Estimates, from a fitted model

For each compound: ML-estimated band gap [eV]; ML-estimated Debye temperature [K]; ML-estimated formation enthalpy [eV/atom]; ML-estimated atomic volume [Å³]; ML-estimated heat conductivity [W/(m K)]
Cd0.01Mn0.99I2 = 4.18 140 -0.80 34.2 1.5
SrHfO0.1S2.9 = 2.38 290 -2.11 22.4 1.5
GaAlSb1.9Si0.1 = 1.04 280 -0.21 28.4 10
KSbSr = 1.24 200 -0.90 38.0 1.4
Cs3Sb0.7Bi1.3Cl9 = 2.85 150 -1.60 33.5 0.30
ZnCu3Pt3C14N14 = 3.56 210 0.26 18.17 3.2
strontium lithium gallium sulfide Sr2LiGaS4 (P2_1/m, #11) = 3.55 310 -1.80 22.5 2.0
copper indium aluminum sulfide CuIn0.24Al0.76S2 = 2.72 340 -0.90 19.17 2.0
Na6Zr3NiS13Pb3 = 1.60 270 -1.30 21.8 0.9
SrLi2As2O7 = 5.10 400 -2.20 13.01 2.0
CrBi2N2O11 = 2.61 240 -0.88 13.55 1.1
Mn2ZnO8 = 1.83 290 -1.17 14.28 3.0
potassium yttrium tungsten selenide KYW2Se8 = 1.35 150 -0.82 27.6 1.2
LiNaSb2Te4 = 0.38 170 -0.50 29.7 0.62
Al4SiGe4 = 1.04 370 -0.08 20.2 4.6
rubidium tantalum nitride RbTaN2 = 2.56 250 -1.01 19.46 5.0
HfTe1.02Se0.98 = 0.47 180 -1.20 27.3 3.0
indium thallium strontium selenide In2Tl4Sr4Se13 = 1.63 170 -1.03 29.0 0.47
Ga1.4Sb0.6Te0.03 = 0.63 220 -0.10 23.3 12
Cs4In2CuSb2Br18 = 2.18 110 -1.19 36.2 0.31
strontium terbium cobalt oxide SrTbCoO4 (I4/mmm, #139) = 1.67 430 -2.79 12.63 3.0
Imma Mg2Ge0.02Si0.98O4 = 7.62 850 -3.17 9.59 9
MgAl2Se4 = 3.46 270 -1.24 23.8 2.5
YTeGaO6 = 4.54 500 -2.36 12.15 6.5
Ca2CuTeO6 = 2.72 460 -2.16 11.79 3.1
Rb4Cu9(SbSe3)4 = 1.34 180 -0.52 25.3 0.53
Ba1.764H2.529I0.94F0.06 = 3.05 210 -1.13 24.0 1.6
Nd0.7La0.3HF10B2 = 9.90 280 -3.26 12.66 1.7
barium bismuth oxide BaBi2O4 (Pnma, #62) = 3.01 190 -1.80 19.07 1.6
Sn0.97Pb0.03I2 = 2.34 110 -0.48 38.6 0.62
cobalt phosphoselenide = 0.43 510 -0.51 14.77 16
YbSiO3 = 2.51 450 -3.36 12.96 4.3